A fitted model's guesses for known or invented materials.

trigonal CoAlO3 [P-3m1]
functional: ML-HSE06
remark: without LO-TO splitting
highest zone-center phonon: 802 cm⁻¹

BaSrTh2Cu4S8 [P21]
functional: ML-r2SCAN
remark: without LO-TO splitting
highest zone-center phonon: 353 cm⁻¹

tetragonal NdSb6IO10 [P4/nmm]
functional: ML-r2SCAN
remark: without LO-TO splitting
highest zone-center phonon: 722 cm⁻¹

orthorhombic Mg3Ge2 [Pnma]
functional: ML-r2SCAN
remark: without LO-TO splitting
highest zone-center phonon: 288 cm⁻¹

orthorhombic MgFeCoS4 [Imm2]
functional: ML-r2SCAN
remark: without LO-TO splitting
highest zone-center phonon: 392 cm⁻¹

Bi12CrO20 [I23]
functional: ML-r2SCAN+U
remark: without LO-TO splitting
highest zone-center phonon: 724 cm⁻¹

Ca3Zn2TeSe4 [Imm2]
functional: ML-r2SCAN+rVV10
remark: without LO-TO splitting
highest zone-center phonon: 258 cm⁻¹

cubic Hf3Mg2Zn [Pm-3m]
functional: ML-r2SCAN
remark: without LO-TO splitting
highest zone-center phonon: 261 cm⁻¹

Al5O6(BO3) [Cmc21]
functional: ML-r2SCAN
remark: without LO-TO splitting
highest zone-center phonon: 1402 cm⁻¹

BaGdCo3B3F [P4/nmm]
functional: ML-r2SCAN
remark: without LO-TO splitting
highest zone-center phonon: 658 cm⁻¹

triclinic Mg5Zn5Si2Sb4 [P-1]
functional: ML-r2SCAN
remark: without LO-TO splitting
highest zone-center phonon: 323 cm⁻¹

Sr5MgAlAs5 [Cmce]
functional: ML-r2SCAN+rVV10
remark: without LO-TO splitting
highest zone-center phonon: 378 cm⁻¹

monoclinic Na3SrTaTcO7 [P2/c]
functional: ML-r2SCAN
remark: without LO-TO splitting
highest zone-center phonon: 786 cm⁻¹

triclinic BaAg2SnSe3S [P1]
functional: ML-r2SCAN+rVV10
remark: without LO-TO splitting
highest zone-center phonon: 329 cm⁻¹

Hf4Fe4O11 [Cmmm]
functional: ML-r2SCAN+U
remark: without LO-TO splitting
highest zone-center phonon: 713 cm⁻¹

monoclinic RbLiN2H4S2O6 [P21]
functional: ML-r2SCAN
remark: without LO-TO splitting
highest zone-center phonon: 3532 cm⁻¹